{"compound": "Sr2CrAsO6", "space_group": "P2_1/c", "method": "ML-r²SCAN+U", "E(next same-spin CB) − E(lowest CB) [eV]": 0.38}
{"compound": "WMoSe4", "space_group": "Cmm2", "system": "F_{Se} defect, in the growth that favours it most", "method": "ML-r²SCAN+rVV10 with HSE06 band edges", "remark": "further charges may be stable", "E_form at the VBM (q = -1) [eV]": 2.99}
{"compound": "Ac3Mg3Si3Te8S4", "space_group": "Pnma", "method": "ML-r2SCAN", "predicted derivative of the band gap with respect to ln V [eV]": 1.43}
{"compound": "Pd4Cu5", "space_group": "P6_3/mcm", "method": "ML-r2SCAN", "interband contribution to ε2 at 0.75 eV": 37.2}
{"compound": "Tb4Sb2TeSe", "space_group": "P2/m", "method": "ML-r²SCAN+rVV10", "second-order elastic constant C33 [GPa]": 107}
{"compound": "Li2FeTiO4", "space_group": "P21/c", "method": "ML-r²SCAN+U", "E(next same-spin CB) − E(lowest CB) [eV]": 0.03}
{"compound": "SrCaAl6Si2O15", "space_group": "P1", "method": "ML-r²SCAN shifted to the HSE06 gap", "direct-transition absorption onset at α = 1 × 10⁴ cm⁻¹ [eV]": 6.86}
{"compound": "Hf3TiMn4Pb8S6O18", "space_group": "C2", "system": "at 300 K", "method": "ML-r²SCAN+U", "cutoff frequency for 50% of the phonon heat transport [cm⁻¹]": 30.7}
{"compound": "Rh2Zn3Ga2", "space_group": "C2/m", "method": "ML-r2SCAN", "volumetric mass density [g/cm³]": 9.06}
{"compound": "Th2MnB10", "space_group": "Pbam", "system": "(201) surface", "method": "ML-r2SCAN", "mean of the two principal surface stresses (tension positive) [N/m]": 1.92}
{"compound": "Y2Se", "space_group": "C2/m", "method": "ML-r2SCAN", "average imaginary part of the interband relative permittivity (800–2500 nm)": 20.7}
{"compound": "C8H20I4N2Pb", "space_group": "P2_1/c", "method": "ML-r²SCAN shifted to the HSE06 gap with spin–orbit coupling", "zero-frequency electronic refractive index": 2.04}